Machine-learning estimates, not calculations

At the estimated r2SCAN+rVV10 level, a film of CoAl(110) on Zr-terminated ZrB$_2$(0001) (remark: this method has passed no lab check, and failed one on pairs that react) shows a work of separation of 4.47 J/m².

At the estimated r2SCAN+rVV10 level, P63/mcm Hf5Ge3(10-10) on Cmcm TaB(010) shows a work of separation of 4.94 J/m².

According to estimated r2SCAN+rVV10, P6/mmm LaGa2(10-12) on I4/mmm ZrH2(101) has a work of separation of 1.71 J/m².

According to estimated r2SCAN+rVV10, Fm-3m YSb(100) on P21/m V2O5(001) (remark: this method failed a lab check: work of separation) has a work of separation of 1.12 J/m².

According to estimated r2SCAN+rVV10, Ho(0001) [P6$_3$/mmc]/MgF$_2$(100) [P4$_2$/mnm] (remark: this method failed a lab check: work of separation) has a work of separation of 0.91 J/m².

At the estimated r2SCAN+rVV10 level, HoRh(110) [Pm$\bar{3}$m]/TiAl$_3$(101) [I4/mmm] shows a work of separation of 3.07 J/m².

According to estimated r2SCAN+rVV10, CoPt(101) [P4/mmm]/Os(0001) [P6$_3$/mmc] has a work of separation of 5.31 J/m².

At the estimated r2SCAN+rVV10 level, Tc(10$\bar{1}$0) [P6$_3$/mmc]/Si(111) [Fd$\bar{3}$m] (remark: this method failed a lab check: work of separation) shows a work of separation of 3.83 J/m².

At the estimated r2SCAN+rVV10 level, Na$_2$HgO$_2$(110) [I4/mmm]/CdTe(110) [F$\bar{4}$3m] shows a work of separation of 0.33 J/m².

According to estimated r2SCAN+rVV10, TiIr$_3$(100) [Pm$\bar{3}$m]/SnF$_3$(100) [Fm$\bar{3}$m] (remark: this method failed a lab check: work of separation) has a work of separation of 1.59 J/m².

According to estimated r2SCAN+rVV10, Ti$_2$AlN(0001) [P6$_3$/mmc]/ZnGa$_2$O$_4$(111) [Fd$\bar{3}$m] (remark: this method failed a lab check: work of separation) has a work of separation of 3.71 J/m².

According to estimated r2SCAN+rVV10, P42/n Nb3Si(100) on P43212 ZnP2(001) (remark: this method failed a lab check: work of separation) has a work of separation of 2.58 J/m².